Surrogate-model predictions

With ML-estimated HSE, we obtain for As on Ge's site next to interstitial Li in diamond-cubic Ge in Fd-3m a pair binding energy for neutral pair from neutral constituents (positive if bound) of 0.05 eV.
With ML-estimated HSE, we obtain for a pair made of a F interstitial defect and a K interstitial defect in wurtzite gallium nitride in P63mc (remark: shallow levels aren't counted) an ε(0/+1) − Ev of 0.28 eV.
Calculations on a pair made of a Li atom occupying an Al lattice site and a W atom occupying an Al lattice site in sapphire (alumina) with ML-HSE yield a pair binding energy for Li_Al^{-2} + W_Al^{+1} ⇌ (Li_Al–W_Al)^{-1} (positive if bound) of 1.09 eV.
With surrogate HSE, we obtain for Pt hopping between interstitial positions in zircon-type ZrSiO4 (+2 charge state) a migration barrier of 1.09 eV.
With surrogate HSE, we obtain for P on O's site next to Sb on In's site in InGaZnO4 in P2/m (an ordered alloy) a pair binding energy for EF at the VBM (positive if bound) of -2.33 eV.
With ML-HSE, we obtain for a pair made of a Fe interstitial defect and a Ni interstitial defect in diamond cubic silicon in Fd-3m a pair binding energy for EF at the VBM (positive if bound) of 0.18 eV.
With ML-predicted HSE, we obtain for a vacancy of Ti next to interstitial Mn in anatase TiO2 in I41/amd (remark: shallow levels aren't counted) an ε(0/+1) − Ev of 1.59 eV.
With ML-HSE, we obtain for a pair made of a Ge atom occupying a Zr lattice site and a Cu interstitial defect in monoclinic zirconia in P21/c a pair binding energy for neutral pair from neutral constituents (positive if bound) of 1.64 eV.
With ML-estimated r²SCAN, we obtain for diffusion of the Re_C-V_C complex in rock-salt tantalum carbide a migration barrier of 4.19 eV.
Calculations on Ca on C's site next to Ga on Si's site in 4H-SiC in P63mc with ML-HSE yield a pair binding energy for neutral pair from neutral constituents (positive if bound) of 2.11 eV.
With ML-predicted r²SCAN, we obtain for Cr hopping between interstitial positions in zinc-blende gallium arsenide (+2 charge state) a migration barrier of 0.7 eV.
Calculations on a pair made of a Fe atom occupying a Ga lattice site and a H interstitial defect in zinc-blende gallium antimonide in F-43m with ML-estimated HSE yield a pair binding energy for EF at midgap (positive if bound) of 0.64 eV.
With ML-estimated HSE, we obtain for Zn on In's site next to interstitial Co in CuAu-I ordered InGaAs2 in P-4m2 (an ordered alloy) (remark: shallow levels aren't counted) an ε(0/+1) − Ev of 0.39 eV.
Calculations on Ta on Al's site next to Zn on Al's site in wurtzite AlN in P63mc with ML-predicted HSE (remark: shallow levels aren't counted) yield an ε(-1/0) − Ev of 4.92 eV.
With ML-estimated r²SCAN, we obtain for K migration by the interstitial mechanism in BN in P63/mmc (hexagonal, charge +1) a migration barrier of 0.29 eV.
With ML-predicted HSE, we obtain for a pair made of a Be atom occupying an In lattice site and a N atom occupying an O lattice site in bixbyite indium oxide in Ia-3 (remark: shallow levels aren't counted) an ε(+3/+4) − Ev of 1.17 eV.
With ML-predicted HSE, we obtain for a pair made of an In atom occupying a Si lattice site and a P atom occupying a N lattice site in beta-silicon nitride a pair binding energy for In_Si^{-1} + P_N^{-2} ⇌ (In_Si–P_N)^{-3} (positive if bound) of -0.73 eV.
Calculations on a pair made of a Lu atom occupying a Hf lattice site and a N atom occupying an O lattice site in ferroelectric orthorhombic hafnium oxide with ML-predicted HSE yield a pair binding energy for Lu_Hf^{-1} + N_O^{+1} ⇌ (Lu_Hf–N_O)^{0} (positive if bound) of 0.26 eV.
Calculations on a pair made of an As atom occupying a Ge lattice site and a Nb atom occupying a Ge lattice site in rutile germanium dioxide with surrogate HSE yield a pair binding energy for EF at midgap (positive if bound) of -0.23 eV.
With surrogate HSE, we obtain for a pair made of a B atom occupying a Zn lattice site and a Sn atom occupying a Zn lattice site in wurtzite zinc oxide in P63mc a pair binding energy for B_Zn^{+1} + Sn_Zn^{+1} + e⁻ ⇌ (B_Zn–Sn_Zn)^{+1} (positive if bound) of 0.43 eV.
With ML-estimated r²SCAN, we obtain for W hopping between interstitial positions in bixbyite scandium oxide (+3 charge state) a migration barrier of 2.32 eV.
Calculations on Be migration by the vacancy mechanism in GaP in F-43m (zinc-blende, on Ga's site, paired with a vacancy of Ga, charge -4) with ML-estimated HSE yield a migration barrier of 2.11 eV.
Calculations on a pair made of an In atom occupying a Ga lattice site and a La atom occupying a Ga lattice site in beta-gallium oxide in C2/m with ML-estimated HSE yield a pair binding energy for EF at midgap (positive if bound) of -0.01 eV.
Calculations on a pair made of a La atom occupying a Hf lattice site and a Fe interstitial defect in zircon-type hafnium silicate with ML-predicted HSE (remark: shallow levels aren't counted) yield an ε(-1/0) − Ev of 4.6 eV.